These notes report only estimates from a machine-learned model of what the named methods would give, not calculations or measurements. Some random noise has been added.

If ML-HSE06 is used for a defect pair in SnO with an interstitial F atom next to the P-on-O substitution, the resulting pair stabilization energy (energy saved by combining two neutral defects into a neutral complex) is about 0.4 eV.
In this work, the interfacial work of separation for a layer of Rh(111) on a substrate of baddeleyite-type ZrO2(-111) with 8.3 atoms of F per square nanometre sandwiched between them (remark: not checked against measurements) at the ML-r2SCAN level is about 1.27 J/m2.
The binding energy that ML-HSE06 assigns to a pair of adjacent defects in SiGe, ordered as zinc blende (the real alloy is random) comprising the Ca_Si substitutional defect and substitutional Ba on the Ge site (remark: all defects neutral) is 2.7 eV.
The value we adopt for the ML-r2SCAN+rVV10 relaxed work of separation of TiN(001) bonded to ZrO2(210) (polar orthorhombic hafnia structure) with S at 11.2 atoms per nm² in between (remark: this method failed a lab check: a work of adhesion's change between two substrates) is about 0.6 J/m2.
For one Ru atom in an interstitial position sitting between the ZrW2 film and the Si(110) surface (remark: an idealized interface), ML-r2SCAN gives the interfacial segregation energy (energy at the preferred interface site, taking the semiconductor interior as zero) as about -3.8 eV.
Density functional theory with ML-r2SCAN+rVV10 puts the relaxed work of separation (impurity left on the energetically preferred surface) for the interface between Ag(111) and Sr2TiO4(001) (K2NiF4 structure) containing 1.3e15 atoms/cm² of S (remark: this method failed a lab check: a work of adhesion's change between two substrates) at about 0.9 J/m².
For Ru(0001)/Sr-ended orthorhombic perovskite-type SrSnO3(010) with 12.3 S atoms per square nanometre between film and substrate (remark: not checked against measurements), the relaxed separation work expected from ML-r2SCAN is 0.38 J/m².
The value we adopt for the ML-HSE06 pair binding energy (energy of the isolated neutral defects minus that of the neutral pair) of substitutional Zr on the Si site and an interstitial Co atom on neighbouring sites in silicon is 1.3 eV.
Our ML-HSE06 estimate of the defect binding energy (pair and separate parts all uncharged, positive means bound) for a substitutional Pd atom adjacent to substitutional In in diamond is 1.38 eV.
When a defect pair in θ-Al2O3 with an interstitial Nb atom next to one Ti atom in an interstitial position (remark: all defects neutral) is treated with ML-HSE06, the binding energy is 2.5 eV.
